Every entry in this file is a machine-learned estimate of what the listed functional would return, not a calculated or measured result. Some random noise has been added.

System: rock salt-type MgO(110) covered first with 4.7 atoms of H per square nanometre and then with Pt(001) (remark: this method failed a lab check: a work of adhesion's change between two substrates); functional: estimated r2SCAN+rVV10; relaxed separation work (lower of the values for leaving the impurity on the film or on the substrate): 1.8 J/m2.
Here the pair binding energy for Cl at a site normally held by P and one B atom in place of a host In atom on neighbouring sites in zinc-blende InP (remark: all defects neutral) is given by estimated HSE06 as 1.08 eV.
The table lists the estimated HSE06 complex binding energy (sum of the two neutral formation energies minus that of the neutral pair) for Cl substituting for O with substitutional Sb on the Al site as its nearest neighbour in LaAlO3 as -1.1 eV.
Within estimated HSE06, the neutral complex binding energy for one O atom adsorbed on the sheet in the first coordination shell of the B-on-Mo substitution in monolayer MoSe2 comes to 2.04 eV.
Checked the estimated HSE06 defect-pair binding energy for SiGe (F-43m) containing the Mn_Si substitutional defect and S occupying one Ge site as nearest neighbours (remark: all defects neutral) and got 2.2 eV.
The short answer is that the estimated r2SCAN work of separation after relaxation for an overlayer of Au(111) on C40-type TaSi2(10-11) with 8.1 Zr atoms per square nanometre at the buried interface (remark: not checked against measurements) is 2.73 J/m².
For reference, the estimated HSE06 binding energy (separated minus paired, all defects neutral) for the nearest-neighbour configuration of a single Pt interstitial and Pd at an interstitial site in Si (Fd-3m) is 1.14 eV.
The estimated r2SCAN data give the dopant segregation energy (positive if the dopant prefers the semiconductor interior to every interface site) for the Zr_i defect in the interfacial region of PtIn2 (relaxed from COD 9009697)/Si(001) (remark: an idealized interface) as -2.7 eV.
Here the pair binding strength (energy by which the neutral pair lies below its separate neutral constituents) for GaSb with interstitial Cr sitting right next to the Hf interstitial is given by estimated HSE06 as about 1.8 eV.
For a complex of the Cu-on-Si substitution and the N_O substitutional defect at nearest-neighbour separation in HfSiO4 (I41/amd), the pairing energy (isolated neutral defects minus neutral pair, positive if bound) at the estimated HSE06 level of theory is about 0.8 eV.
Note that the estimated HSE06 binding energy (separated minus paired, all defects neutral) for the 1NN complex of one Br atom in place of a host S atom with P substituting for S in monolayer MoS2 is 1.92 eV.
Method: estimated r2SCAN; property: relaxed separation work (lower of the values for leaving the impurity on the film or on the substrate); structure: an overlayer of Pd(111) on PdCoO2(01-12) (delafossite structure) with 3.9 Cl atoms per square nanometre at the buried interface (remark: not checked against measurements); value: about 0.4 J/m2.
According to estimated r2SCAN, the segregation energy (negative when the best interface site is more stable than a site inside the semiconductor) for P substituting for Si in the interfacial region of Hf3Si2/Si(111) (remark: an idealized interface) equals -0.6 eV.
For a system consisting of the K(110)/MnP-type PtSi(210) interface after the addition of 6.5e14 Cl atoms per square centimetre (remark: this method has passed no lab check, and failed one on pairs that react), the estimated r2SCAN+rVV10 relaxed work of separation (impurity left on the energetically preferred surface) is 1.4 J/m².
Based on estimated r2SCAN, the relaxed separation work for the Hf(0001)/Fe2P-type Pd2Si(11-21) stack with N at 8.5 atoms per nm² between the layers (remark: not checked against measurements) is estimated at 1.4 J/m2.
For the cluster binding energy (isolated neutral vacancy and dopants minus the neutral cluster) of a vacancy whose nearest neighbours include one Sn and one Be in germanium, estimated HSE06 yields about 1.3 eV.
